Predictions of a model fitted to DFT

ML-GGA-PBEsol gives a (112) slab of MnNb4Si in P4/mcc a surface energy per unit area of 2.74 J m-2.
ML-r2SCAN+rVV10 gives a (11-20) slab of Th2CGe in P6_3/mmc a surface energy per unit area of 1.24 J m-2.
ML-r2SCAN+rVV10 gives a (100) slab of PtSrO3 in Pm-3m a surface energy per unit area of 1.47 J m-2.
ML-r²SCAN gives the (11-23) surface of Ga3AlO6 in R-3 a surface energy per unit area of 1.58 J m-2.